Machine-learning estimates, not calculations

formula, method, work of separation [J/m2]
R-3c Ni3C(11-23) on P63/mmc Ru(10-10), surrogate r2SCAN+rVV10, 4.5